Estimated by a model fitted to DFT

surrogate HSE06 hybrid DFT gives a Fe–F defect pair (Fe_Zr–F_i) in monoclinic zirconium dioxide (space group P21/c) an association energy for Fe_Zr′ + F_i′ ⇌ (Fe_Zr–F_i)′′ (> 0 is attractive) of -0.06 eV.